Rough figures, taken from calculations and perturbed at random.

For reference, the approximate HSE binding energy of the complex (positive means attraction) for (Te_Si-Fᵢ)⁰ from Te_Si⁺¹ + Fᵢ⁻¹ for Te on Si's site next to interstitial F in diamond cubic Si (Fd-3m) is 1.6 eV.
Using approximate r²SCAN, we find that the binding energy of the complex (positive means attraction) for (La_Zr-Y_Zr)⁺¹ from La_Zr⁺¹ + Y_Zr⁰ for a defect pair of lanthanum at the zirconium position and yttrium at the zirconium position in HfZrO₄ (Pc, alloy in an ordered configuration) (remark: the host may rearrange around La_Zr–Y_Zr(+1); the host may rearrange around La_Zr(+1)) is about 0.18 eV.
Result for a defect pair of nitrogen at the oxygen position and yttrium at the zirconium position in ZrSiO₄ (I4₁/amd) (remark: the host may rearrange around N_O–Y_Zr(+1)), approximate PBE0 level, binding energy of the complex (positive means attraction) for (N_O-Y_Zr)⁺¹ from N_O⁺² + Y_Zr⁻¹: about 0.88 eV.
Property: binding energy of the complex (positive means attraction) for (Ge_In-Sn_In)⁺² from Ge_In⁺¹ + Sn_In⁺¹; system: a defect pair of germanium at the indium position and tin at the indium position in c-In₂O₃; approximate PBE0 value: about -0.40 eV.
For a defect pair of arsenic at the silicon position and magnesium at the silicon position in 4H-SiC, the binding energy of the complex (positive means attraction) for EF = Ev + Eg/2 expected from approximate HSE is about 0.58 eV.
The approximate HSE functional places the binding energy of the complex (positive means attraction) for (Ge_Al-Va_O)⁻¹ from Ge_Al⁻¹ + Va_O⁰ for a defect pair of germanium at the aluminum position and a vacant oxygen site in alpha-Al₂O₃ (R-3c) (remark: Ge_Al–v_O can rearrange into a lower defect) at 1.52 eV.
With exchange and correlation described by approximate HSE, the binding energy of the complex (positive means attraction) for (C_Si-Liᵢ)⁰ from C_Si⁰ + Liᵢ⁰ for a defect pair of carbon at the silicon position and a lithium interstitial in quartz (SiO₂) (P3₂21) (remark: C_Si–Li_i can rearrange into a lower defect) is 1.82 eV.
